ML-r²SCAN+rVV10 with HSE06 band edges gives the hexagonal NbAu2(10-11)/cubic CdSe(110) contact (remark: this method failed a lab check) an electron Schottky barrier of -0.1 eV.
ML-DFT (r2SCAN) gives intermetallic MgHf2Sc2 (space group P4/mbm) a ΔHf of 0.1 eV per atom.
ML-DFT (r2SCAN) gives BaCa2O8P2 (space group R-3) a G of 45 GPa.
ML-r²SCAN+U gives MnCO3 (space group P2/c) (remark: without LO-TO splitting) a highest phonon wavenumber at q = 0 (without LO–TO splitting) of 1513 cm⁻¹.
ML-r²SCAN+rVV10 with HSE06 band edges gives the cubic Mo3Ge(100)/cubic MgSe(100) contact (remark: this method failed a lab check) an electron Schottky barrier of 0.4 eV.
ML-r²SCAN with hybrid band edges gives TaO1.82N0.45 deposited on GaP (remark: a learned potential made the glass; this method failed a lab check) a conduction band offset (barrier for electrons) of 0.3 eV.
ML-DFT (r2SCAN) predicts that PSe4Th5 (space group I4/m) has a ΔHf of -1.8 eV per atom.
ML-DFT (r2SCAN) gives a (11-20) slab of lutetium lead cobalt oxide (LuPb3CoO6) (space group R-3c) a hydrogen adsorption energy calculated with the r²SCAN functional of -0.7 eV.
an ML model of a learned potential predicts that glassy Si-Sc-O-N (cation ratio Si:Sc = 88:12, N/(N+O) = 0.26) has a mass density ρm of 2.6 g/cc.
ML-DFT (r2SCAN) predicts that a dilute Sb solute in Ta (space group Im-3m) has an enthalpy of dissolution of the solute from its elemental form of -0.5 eV.
ML-r²SCAN+U and HSE06 predicts that barium monoferrite (space group Cmcm) has a low-frequency dielectric constant of 31.
ML-HSE06 with spin–orbit coupling predicts that In0.4375Ga0.5625As/Zn0.375Cd0.625Se0.9375Te0.0625 on InP(110) (remark: this method failed a lab check) has a CBO (Zn0.375Cd0.625Se0.9375Te0.0625 − In0.4375Ga0.5625As) of 0.2 eV.
ML-r²SCAN+rVV10 predicts that amorphous Mo14Ge41Sb45 (remark: a learned potential made the glass) has a formation energy per atom (E_form) of 0.2 eV per atom.
ML-r²SCAN on a learned potential's paths predicts that O migration by the vacancy mechanism in SnO2 (space group Pbcn) (path: the easiest) has a barrier height for migration of 1.2 eV.
ML-r²SCAN+rVV10 predicts that glassy Sn-In-Zn-O (cation ratio Sn:In:Zn = 46:29:25) (remark: a learned potential made the glass) has a material density of 6.5 g/cc.
ML-DFT (r2SCAN) gives intermetallic Sc5TiAl4 (space group P2) a G of 47 GPa.
ML-r²SCAN, from the Fermi surface gives intermetallic Y8PtIn3 (space group P63mc) a mean plasma frequency of 1.1 eV.
ML-DFT (r2SCAN) predicts that a single calcium impurity atom in scandium (space group P6/mmm) has an enthalpy of dissolution of the solute from its elemental form of 0.9 eV.
ML-DFT (r2SCAN) predicts that barium lanthanum tin sulfide (Ba3La2SnS4) (space group Cm) has an estimated Eg of 0.1 eV.
ML-r²SCAN+rVV10 with HSE06 band edges predicts that monolayer PtS2 on VN(100) (remark: this method failed a lab check) has an electron Schottky barrier of 0.7 eV.
ML-DFT (r2SCAN) predicts that intermetallic Zr2RhIrBi2 (space group Pm) has an optical dielectric constant of 18.
ML-DFT (r2SCAN) gives Y3Mg3Ir2Zn (space group P-62m) a ħω_p of 3.4 eV.
ML-DFT (r2SCAN) gives the (105) surface of Ti2Nb3Cu2 (space group I4/mmm) a surface energy per unit area of 2.1 J m⁻².
ML-r²SCAN and r²SCAN+rVV10 gives sodium silver indium sulfide (NaAgIn2S4) (space group Imma) a low-frequency dielectric constant of 18.
ML-HSE06 with spin–orbit coupling predicts that the InAsSb (6.25% Sb)–In0.25Al0.75As0.25Sb0.75 heterointerface grown on AlSb(110) (remark: this method failed a lab check) has a VBO (InAs0.9375Sb0.0625 − In0.25Al0.75As0.25Sb0.75) of -0.1 eV.
ML-HSE06 with spin–orbit coupling gives the InAlAs (56.25% In)–In0.4375Al0.5Ga0.0625As0.6875P0.3125 heterointerface grown on InP(001) (remark: this method failed a lab check) a VBO (In0.5625Al0.4375As − In0.4375Al0.5Ga0.0625As0.6875P0.3125) of 0.1 eV.
ML-DFT (r2SCAN) gives a (101) slab of lanthana (space group Pnma) an ionization potential (IP) of 4.9 eV.
ML-r²SCAN+U predicts that CaMnO12Sr3Ti3 (space group Pma2) has a B0 of 181 GPa.
ML-r²SCAN+rVV10 with HSE06 band edges gives the fcc Pt(110)/hexagonal PbI2(0001) [4H polytype] contact (remark: this method failed a lab check) an electron Schottky barrier of 0.2 eV.
ML-DFT (r2SCAN) predicts that glassy BLiSiOx (B:Li:Si = 40:32:28) (remark: a learned potential made the glass) has a zero-frequency dielectric constant of 5.1.
ML-r²SCAN+rVV10 with HSE06 band edges gives S vacancy in Sr3B10S18 (space group Cccm) (remark: further charges may be stable) an acceptor ionization energy (0/1-) of 2.8 eV.
an ML model of a learned potential predicts that glassy As–Te–Se (26 at.% As, 12 at.% Te and 62 at.% Se) has a mass density ρm of 4.4 g/cc.